Approximate values from a learned model for known or invented materials

| Crystal | Space group | Functional | Current spin polarization [%] |
|---|---|---|---|
| Sr4HfNi3Sb5 | P-1 | ML-r2SCAN+rVV10 | -2 |
| LaIrScSi2 | I-4m2 | ML-r2SCAN | 14 |
| Ru5Cu | C2/m | ML-r2SCAN | -2 |
| Pt$_9$IrRh$_2$ | #123 | ML-r2SCAN | 1 |
| Cd$_2$Zn$_{22}$UHf$_6$ | #191 | ML-r2SCAN | -16 |
| Sn$_3$Cu$_{24}$Co$_3$Ti$_2$Se$_{24}$S$_8$ | #2 | ML-r2SCAN | 10 |
| Mn$_4$BaS$_8$ | #166 | ML-r2SCAN+rVV10 | 91 |
| Cu$_2$FeBi | #166 | ML-r2SCAN | 37 |
| GaRhV | #220 | ML-r2SCAN | 4 |
| Tc$_3$V$_3$Fe$_2$ | #47 | ML-r2SCAN | -13 |
| Pt$_5$Ir | #38 | ML-r2SCAN | 2 |
| InIr$_2$Ca$_6$ | #71 | ML-r2SCAN | -3 |